Estimates, from a fitted model

# ML-estimated thermal conductivity [W/m·K]
AlBS3: 4.12
MnSbV: 10.2
Zn0.98Be0.02Se: 9.4
Cu0.45Ag0.5Ga0.96Cr0.04Te2: 1.93
F8Li2LuSm: 3.46
As4CoSn3: 9.2
Dy3NiGaSe7: 0.95
K2O7Ti3: 2.80
Ca2S11Sb5Tl3: 0.75
CuLiS: 2.14
GdKO8Te2 (No. 15): 2.73
K2TaO3: 2.49
HgSe0.28S0.72: 0.79
BiSb3Tl: 6.5
Li10Zn4O9: 6.3
BFeNi2O10Sb2: 4.54
Li2LuAgRhF9: 1.11
K0.2Cs0.8Cl: 0.69
Ni3Sb4Sc3: 4.50
CsHfAgTe3: 0.452
K2Eu2Ti5P2O19: 2.34
Cu5Sn2Te9Ti: 1.34
Mo0.7W0.3S2: 74
HfNb5: 22.9
GeO2Pd: 11.0
CdAlSbS: 4.03
AlNaO8Sn3: 4.20
Fe2Se2Tl: 1.85
CrCu5O12Pb2: 1.97
BiCuNi: 23.7
LiTeTl: 0.63
In3As0.9Ge0.1N2: 11.8